ML-r2SCAN+rVV10 gives Im-3m Li(111) on I4/mmm Y2BiO2(001) a contact potential of -2.04 eV.
ML-r2SCAN+rVV10 gives Ta$_{5}$Ge$_{3}$(211)/Cu(100), fit 2 a contact potential of -0.46 eV.